# Machine-learning estimates for possibly hypothetical materials (not simulated directly)

Ru3Mn–amorphous Al2O3 interface, with 2 interfacial O atoms per nm² by ML-r2SCAN (remark: a learned potential made the glass; this method failed a lab check) → gate electrode EWF 4.71 eV
CaCrP2O7 (Cc) by ML-r2SCAN+U → hole effective mass mh* 16.4 m0